Surrogate-model predictions

formula & case & theory & result \\
\hline
3C-SiC & As_i, q = -1 & ML-predicted r2SCAN & energy barrier for diffusion (excluding formation) 1.81 eV \\
Al2O3 & +1 state of Mn on Al moving with a neighbouring V_Al, corundum & estimated HSE06 & activation energy for migration 2.96 eV \\